Estimates, from a fitted model

ML-estimated microhardness [gigapascals]:
strontium magnesium phosphide Sr2Mg2P3 | 4.32
Rb0.49Mn0.96AsCu0.49 | 3.13
K3V2 intermetallic | 0.51
Ti3Si0.67Ge0.33C2 | 3.54
YBe12 intermetallic | 12.7